Rough figures, taken from calculations and perturbed at random

Calculations on interstitial Na diffusion in ZrSiO4 (I41/amd) (zircon-type, charge +1) with approximate r2SCAN yield a migration barrier (along [0 0 1]) of 0.26 eV.